Estimates for ideal, clean interfaces

According to estimated r2SCAN+rVV10, orthorhombic SiSe2(110) on tetragonal InGaP2(001) [zincblende (100)] has a work of separation per unit area of 0.3 J/m^2.
According to estimated r2SCAN+rVV10, tetragonal V3B2(201) on tetragonal YSi2(001) has a work of separation per unit area of 3.4 J/m^2.
At the estimated r2SCAN+rVV10 level, tetragonal TmOI(001) on cubic GaAs(100) shows a work of separation per unit area of 0.4 J/m^2.
At the estimated r2SCAN+rVV10 level, P4/nmm LaCuOS(102) on Cmc21 BaMgF4(010) shows a work of separation per unit area of 0.8 J/m^2.
At the estimated r2SCAN+rVV10 level, orthorhombic MoP2(111) on cubic Rb2PtCl6(110) (remark: this method failed a lab check: work of separation) shows a work of separation per unit area of 0.4 J/m^2.
According to estimated r2SCAN+rVV10, cubic NiAl(110) on wurtz-stannite Cu2MgSiS4(010) (remark: this method failed a lab check: work of separation) has a work of separation per unit area of 0.9 J/m^2.
According to estimated r2SCAN+rVV10, I4/mcm Nb5Ge3(101) on P21/c MoO2(10-1) has a work of separation per unit area of 3 J/m^2.
At the estimated r2SCAN+rVV10 level, I4/mcm CuAl2(110) on Fm-3m Co(100) shows a work of separation per unit area of 4 J/m^2.
According to estimated r2SCAN+rVV10, tetragonal Ga2Te5(101) on trigonal MgI2(01-11) has a work of separation per unit area of 0.2 J/m^2.
According to estimated r2SCAN+rVV10, tetragonal Ti4O5(100) on bcc Ta(100) has a work of separation per unit area of 3.1 J/m^2.
At the estimated r2SCAN+rVV10 level, pyrite-type PtAs2(110) on cubic Y3Al5O12(110) shows a work of separation per unit area of 1.3 J/m^2.
According to estimated r2SCAN+rVV10, trigonal TiTe2(0001) on tetragonal Cs2HgO2(101) (remark: this method failed a lab check: work of separation) has a work of separation per unit area of 0.2 J/m^2.